Estimates, from a fitted model

// Y0.99Eu0.01FeO3: ML-estimated electron work function is 4.4 eV
// Co1 Fe1 Si3: ML-estimated electron work function is 5.0 eV